Estimated by a model fitted to DFT

Cmcm ZrSi(111) on Pnma FeB(110) by ML-predicted r2SCAN+rVV10 => work of separation 3.14 J/m²